Calculated results with some random noise added

Within approximate HSE06 hybrid DFT, La on Sr's site next to a vacancy of Ti in tetragonal SrTiO3 (I4/mcm) (remark: sensitive to the host's soft mode; the perfect host can distort, which the reference lacks; the host may rearrange around La_Sr–v_Ti(0); La_Sr–v_Ti can rearrange into a lower defect; the host may rearrange around v_Ti(0); v_Ti can rearrange into a lower defect) is found to have an E<sub>bind</sub> (neutral defects, > 0 is attractive) of 1.18 eV.

Within approximate HSE06 hybrid DFT, substitutional Sc on the Ga site neighboring substitutional Zn on the Ga site (ScGa–ZnGa) in GaN is found to have an E<sub>bind</sub> ((Sc<sub>Ga</sub>–Zn<sub>Ga</sub>) (q = 0) from Sc<sub>Ga</sub> (q = 0) + Zn<sub>Ga</sub> (q = 0), > 0 is attractive) of 0.26 eV.

Substitutional Sr on the Hf site neighboring substitutional Sr on the Hf site (SrHf–SrHf) in ferroelectric orthorhombic HfO<sub>2</sub> was studied in approximate HSE06 hybrid DFT, where its E<sub>bind</sub> (n-type limit, E<sub>F</sub> = E<sub>c</sub>, > 0 is attractive) equals -0.49 eV.

A substitutional Au atom neighboring C in an interstitial position (Au<sub>Si</sub>–C<sub>i</sub>) in Si was studied in approximate HSE06 hybrid DFT (remark: Au_Si–C_i can rearrange into a lower defect), where its E<sub>bind</sub> ((Au<sub>Si</sub>–C<sub>i</sub>) (q = 0) from Au<sub>Si</sub> (q = 0) + C<sub>i</sub> (q = 0), > 0 is attractive) equals 1.45 eV.

Substitutional Cd on the In site neighboring substitutional Se on the P site (CdIn–SeP) in InP was studied in approximate HSE06 hybrid DFT, where its E<sub>bind</sub> (neutral defects, > 0 is attractive) equals 2.22 eV.

Substitutional C on the O site neighboring substitutional Nb on the Zr site (CO–NbZr) in monoclinic ZrO<sub>2</sub> (P2<sub>1</sub>/c) was studied in approximate HSE06 hybrid DFT, where its E<sub>bind</sub> ((C<sub>O</sub>–Nb<sub>Zr</sub>) (q = -2) from C<sub>O</sub> (q = -2) + Nb<sub>Zr</sub> (q = 0), > 0 is attractive) equals 0.63 eV.

Substitutional B on the Si site neighboring a Si vacancy defect (BSi–VSi) in zinc blende SiC was studied in approximate HSE06 hybrid DFT (remark: B_Si–v_Si(0) can rearrange into a lower defect; B_Si–v_Si can rearrange into a lower defect; v_Si(+1) can rearrange into a lower defect; v_Si can rearrange into a lower defect), where its E<sub>bind</sub> (p-type limit, E<sub>F</sub> = E<sub>v</sub>, > 0 is attractive) equals 0.88 eV.

Substitutional Al on the Zr site neighboring substitutional Mg on the Hf site (AlZr–MgHf) in ZrHfO<sub>4</sub> (Pc) (compositionally ordered alloy) was studied in approximate HSE06 hybrid DFT (remark: Al_Zr–Mg_Hf can rearrange into a lower defect), where its E<sub>bind</sub> (E<sub>F</sub> = E<sub>v</sub> + E<sub>g</sub>/2, > 0 is attractive) equals -0.07 eV.

Within approximate HSE06 hybrid DFT, substitutional Zr on the Y site neighboring an Y vacancy defect (ZrY–VY) in C-type Y<sub>2</sub>O<sub>3</sub> is found to have an E<sub>bind</sub> (n-type limit, E<sub>F</sub> = E<sub>c</sub>, > 0 is attractive) of -0.16 eV.

Substitutional Nb on the W site neighboring a W vacancy defect (NbW–VW) in 2H-WS<sub>2</sub> (P6<sub>3</sub>/mmc) was studied in approximate HSE06 hybrid DFT, where its E<sub>bind</sub> (neutral defects, > 0 is attractive) equals 0.58 eV.

Substitutional N on the O site neighboring substitutional Zn on the Ga site (NO–ZnGa) in β-Ga<sub>2</sub>O<sub>3</sub> (C2/m) was studied in approximate HSE06 hybrid DFT, where its E<sub>bind</sub> ((N<sub>O</sub>–Zn<sub>Ga</sub>) (q = -1) from N<sub>O</sub> (q = 0) + Zn<sub>Ga</sub> (q = -1), > 0 is attractive) equals 0.1 eV.

B on Si's site next to F on O's site in Si2N2O (Cmc21) was studied in approximate HSE06 hybrid DFT (remark: B_Si–F_O(-2) is lower with its parts further apart; the host may rearrange around B_Si–F_O(-2)), where its E<sub>bind</sub> ((B<sub>Si</sub>–F<sub>O</sub>) (q = -2) from B<sub>Si</sub> (q = -1) + F<sub>O</sub> (q = -1), > 0 is attractive) equals -1.04 eV.

Substitutional K on the Sn site neighboring substitutional Y on the Sn site (KSn–YSn) in romarchite (SnO) was studied in approximate HSE06 hybrid DFT, where its E<sub>bind</sub> ((K<sub>Sn</sub>–Y<sub>Sn</sub>) (q = 0) from K<sub>Sn</sub> (q = -1) + Y<sub>Sn</sub> (q = +1), > 0 is attractive) equals -0.03 eV.

Substitutional Hf on the Al site neighboring an O vacancy defect (HfAl–VO) in sapphire (Al<sub>2</sub>O<sub>3</sub>) was studied in approximate HSE06 hybrid DFT, where its E<sub>bind</sub> ((Hf<sub>Al</sub>–Vac<sub>O</sub>) (q = -1) from Hf<sub>Al</sub> (q = -1) + Vac<sub>O</sub> (q = 0), > 0 is attractive) equals 2.95 eV.

Substitutional S on the N site neighboring substitutional Zr on the Al site (SN–ZrAl) in AlN was studied in approximate HSE06 hybrid DFT, where its E<sub>bind</sub> ((S<sub>N</sub>–Zr<sub>Al</sub>) (q = +1) from S<sub>N</sub> (q = +1) + Zr<sub>Al</sub> (q = 0), > 0 is attractive) equals 0.3 eV.

Within approximate HSE06 hybrid DFT, a substitutional As atom neighboring a substitutional S atom (AsC–SC) in C (Fd-3m) (remark: As_C–S_C(+3) may not be converged) is found to have an E<sub>bind</sub> ((As<sub>C</sub>–S<sub>C</sub>) (q = +3) from As<sub>C</sub> (q = +1) + S<sub>C</sub> (q = +2), > 0 is attractive) of -3.47 eV.

Substitutional P on the S site neighboring substitutional Se on the S site (PS–SeS) in 2H-MoS<sub>2</sub> was studied in approximate HSE06 hybrid DFT (remark: P_S–Se_S(-1) has its parts in two layers), where its E<sub>bind</sub> ((P<sub>S</sub>–Se<sub>S</sub>) (q = -1) from P<sub>S</sub> (q = -1) + Se<sub>S</sub> (q = 0), > 0 is attractive) equals 0.07 eV.

Antisite Ga on the Zn sublattice neighboring an In vacancy defect (GaZn–VIn) in ZnGaInO<sub>4</sub> (P2/m) (compositionally ordered alloy) was studied in approximate HSE06 hybrid DFT (remark: Ga_Zn–v_In can rearrange into a lower defect), where its E<sub>bind</sub> ((Ga<sub>Zn</sub>–Vac<sub>In</sub>) (q = -1) from Ga<sub>Zn</sub> (q = +1) + Vac<sub>In</sub> (q = -2), > 0 is attractive) equals 0.43 eV.

Within approximate HSE06 hybrid DFT, substitutional Cu on the Ga site neighboring substitutional Sn on the Ga site (CuGa–SnGa) in GaAs is found to have an E<sub>bind</sub> ((Cu<sub>Ga</sub>–Sn<sub>Ga</sub>) (q = 0) from Cu<sub>Ga</sub> (q = -1) + Sn<sub>Ga</sub> (q = +1), > 0 is attractive) of 0.37 eV.